Output of a DFT surrogate for materials that may not exist.

With ML-r2SCAN+rVV10 with HSE06 band edges, we obtain for a film of InGa3N4 (010) (Cm) [wurtzite (11-20)] on BaCl2 (001) (Pnma) a valence band discontinuity ΔEv (positive if higher in InGa3N4) of 2.10 eV.
Calculations on a film of BiOCl (001) (P4/nmm) on V2MoO8 (010) (Cmm2) with ML-r2SCAN+rVV10 with HSE06 band edges yield a valence band discontinuity ΔEv (positive if higher in BiOCl) of -0.56 eV.
Calculations on Fm-3m AgCl(100) on R-3m RbTbSe2(10-14) with ML-r2SCAN+rVV10 with HSE06 band edges (remark: 4f levels left out) yield a valence band discontinuity ΔEv (positive if higher in AgCl) of -0.74 eV.
With ML-r2SCAN+rVV10 with HSE06 band edges, we obtain for a film of Al2TiO5 (010) (Cmcm) on MgIn2S4 (100) (Fd-3m) a valence band discontinuity ΔEv (positive if higher in Al2TiO5) of -1.68 eV.
Calculations on Cc Cu2SiSe3(010) on Pnma BaI2(001) with ML-r2SCAN+rVV10 with HSE06 band edges yield a valence band discontinuity ΔEv (positive if higher in Cu2SiSe3) of 1.19 eV.
With ML-r2SCAN+rVV10 with HSE06 band edges, we obtain for F-43m CdS(110) on I41/amd ThCl4(101) a valence band discontinuity ΔEv (positive if higher in CdS) of 1.63 eV.
Calculations on a film of Cu2O (110) (Pn-3m) on Ag2BaS2 (0001) (P-3m1) with ML-r2SCAN+rVV10 with HSE06 band edges yield a valence band discontinuity ΔEv (positive if higher in Cu2O) of 0.79 eV.
Calculations on a film of K2PtCl4 (001) (P4/mmm) on Bi12GeO20 (100) (I23) with ML-r2SCAN+rVV10 with HSE06 band edges yield a valence band discontinuity ΔEv (positive if higher in K2PtCl4) of 0.50 eV.
With ML-r2SCAN+rVV10 with HSE06 band edges, we obtain for a film of KSmS2 (0001) (R-3m) on HfSe2 (0001) (P-3m1) (remark: 4f levels left out) a valence band discontinuity ΔEv (positive if higher in KSmS2) of 0.53 eV.
Calculations on a film of SrCl2 (110) (Fm-3m) on InSe (0001) (P-6m2) with ML-r2SCAN+rVV10 with HSE06 band edges yield a valence band discontinuity ΔEv (positive if higher in SrCl2) of -1.62 eV.
With ML-r2SCAN+rVV10 with HSE06 band edges, we obtain for a film of BaTiO3 (100) (P4mm) on CuAlTe2 (001) (I-42d) a valence band discontinuity ΔEv (positive if higher in BaTiO3) of -0.61 eV.
Calculations on a film of Gd3BiO3 (100) (C2/m) on NiSi3P4 (101) (I-42m) with ML-r2SCAN+rVV10 with HSE06 band edges (remark: 4f levels left out) yield a valence band discontinuity ΔEv (positive if higher in Gd3BiO3) of 0.79 eV.
With ML-r2SCAN+rVV10 with HSE06 band edges, we obtain for a film of InN (11-20) (P6_3mc) on SiO2 (10-10) (P3_221) a valence band discontinuity ΔEv (positive if higher in InN) of 2.41 eV.
Calculations on Fm-3m BaF2(111) on P-4m2 InGaSb2(100) [zincblende (110)] with ML-r2SCAN+rVV10 with HSE06 band edges yield a valence band discontinuity ΔEv (positive if higher in BaF2) of -5.75 eV.
Calculations on Pm-3m KZnF3(100) on Ia-3 In2O3(100) with ML-r2SCAN+rVV10 with HSE06 band edges yield a valence band discontinuity ΔEv (positive if higher in KZnF3) of -1.12 eV.
Calculations on a film of SnF3 (100) (Fm-3m) on CaMg2Sb2 (0001) (P-3m1) with ML-r2SCAN+rVV10 with HSE06 band edges yield a valence band discontinuity ΔEv (positive if higher in SnF3) of -3.31 eV.